These calculated values have been blurred a little, so none is exact

## monoclinic HfO2, hydrogen–tungsten complex (H_i–W_Hf)
approximate DFT-HSE06 results
complex binding energy (positive = bound) for W_Hf• + H_i• -> (W_Hf-H_i)••: -0.65 eV

## ordered Hf0.5Zr0.5O2 in Pc, hydrogen–tungsten complex (H_i–W_Hf), modeled as an ordered alloy
approximate DFT-HSE06 results
complex binding energy (positive = bound) for W_Hf• + H_i• -> (W_Hf-H_i)••: -0.38 eV

## GaAs, sulfur–sulfur complex (S_As–S_As)
approximate DFT-HSE06 results
remark: the host may rearrange around S_As–S_As(0)
complex binding energy (positive = bound) for neutral pair from neutral constituents: 0.23 eV

## ZnGaInO4 in P2/m, oxygen–indium divacancy (Vac_O–Vac_In), modeled as an ordered alloy
approximate DFT-HSE06 results
acceptor level (-1/0) above E_v: 1.39 eV

## Y2O3 in Ia-3, migration of the Zn_Y–Vac_Y pair, bixbyite, charge state -4
approximate DFT-r2SCAN results
remark: The guest and the vacancy have formal charges of one sign, so they may repel, and be kept together only by the definition
E_m (3D): 2.69 eV

## beta-Si3N4 in P6_3/m, titanium–aluminum complex (Ti_Si–Al_Si)
approximate DFT-HSE06 results
complex binding energy (positive = bound) for n-type limit, E_F = E_c: -1.1 eV

## 4H-SiC, fluorine–scandium complex (F_i–Sc_Si)
approximate DFT-HSE06 results
complex binding energy (positive = bound) for neutral pair from neutral constituents: 2.68 eV

## Si, nickel–bismuth complex (Ni_i–Bi_Si)
approximate DFT-HSE06 results
complex binding energy (positive = bound) for p-type limit, E_F = E_v: -0.08 eV

## theta-Al2O3 in C2/m, silicon–gallium complex (Si_Al–Ga_Al)
approximate DFT-HSE06 results
transition level (-1/+1) above E_v: 5.51 eV

## CdTe, Ni_i diffusion, charge state 0
approximate DFT-r2SCAN results
remark: The lowest form's or the saddle's largest moves, in the smaller cell and then in HSE06, add up to over 0.8 Å, so HSE06's value is less sure
E_m (3D): 0.03 eV

## quartz (SiO2) in P3_221, vacancy–germanium complex (Vac_Si–Ge_Si)
approximate DFT-HSE06 results
remark: Ge_Si–v_Si(-2) can rearrange into a lower defect; Ge_Si–v_Si(-2) may not be converged; Ge_Si–v_Si(-4) has rearranged away from the named sites; Ge_Si–v_Si(-4) may not be converged; Ge_Si–v_Si can rearrange into a lower defect
transition level (-4/-2) above E_v: 5.22 eV

## monoclinic Ga2O3, vacancy–indium complex (Vac_Ga–In_Ga)
approximate DFT-HSE06 results
remark: In_Ga–v_Ga(+1) can rearrange into a lower defect; In_Ga–v_Ga can rearrange into a lower defect; the host may rearrange around In_Ga–v_Ga(+1); v_Ga(+1) can rearrange into a lower defect; the host may rearrange around v_Ga(+1); v_Ga can rearrange into a lower defect
complex binding energy (positive = bound) for In_Ga× + Vac_Ga• -> (In_Ga-Vac_Ga)•: -1.08 eV

## tetragonal GeO2, nitrogen–nitrogen complex (N_O–N_O)
approximate DFT-HSE06 results
complex binding energy (positive = bound) for N_O× + N_O•• -> (N_O-N_O)••: 2.22 eV

## m-ZrO2, hydrogen–carbon complex (H_i–C_O)
approximate DFT-HSE06 results
transition level (-3/-1) above E_v: 4.94 eV

## NiSi2 in Fm-3m, migration of the B_Si–Vac_Si pair, fluorite-type
approximate DFT-r2SCAN results
E_m (3D): 1.17 eV

## anatase TiO2 in I41/amd, Al on Ti's site next to Mg on Ti's site
approximate DFT-HSE06 results
remark: the host may rearrange around Al_Ti–Mg_Ti(+1); a lower state of Al_Ti–Mg_Ti(+1) may be missing; the host may rearrange around Al_Ti–Mg_Ti(0)
donor level (0/+1) above E_v: 1.02 eV

## GaN, silicon–carbon complex (Si_Ga–C_Ga)
approximate DFT-HSE06 results
remark: at or just beyond a band edge in HSE06
donor level (0/+1) above E_v: 2.87 eV

## AlN, titanium–lithium complex (Ti_Al–Li_Al)
approximate DFT-HSE06 results
complex binding energy (positive = bound) for E_F = E_v + E_g/2: 1.53 eV

## Sc2O3 in Ia-3, La_i diffusion, bixbyite, charge state +3
approximate DFT-r2SCAN results
E_m (3D): 2.58 eV

## CaF2 in Fm-3m, Na migration by the vacancy mechanism, fluorite-type, on Ca's site, paired with a vacancy of Ca, charge -3
approximate DFT-HSE06 results
remark: The guest and the vacancy have formal charges of one sign, so they may repel, and be kept together only by the definition
E_m (3D): 2.13 eV

## ZnO, zinc–nitrogen complex (Zn_i–N_O)
approximate DFT-HSE06 results
complex binding energy (positive = bound) for N_O× + Zn_i•• -> (N_O-Zn_i)••: 0.38 eV

## cubic BN, silicon–sulfur complex (Si_B–S_N)
approximate DFT-HSE06 results
complex binding energy (positive = bound) for p-type limit, E_F = E_v: -2.07 eV

## A-La2O3, vacancy–silicon complex (Vac_O–Si_La)
approximate DFT-HSE06 results
remark: the host may rearrange around Si_La–v_O(-3)
complex binding energy (positive = bound) for n-type limit, E_F = E_c: 1.42 eV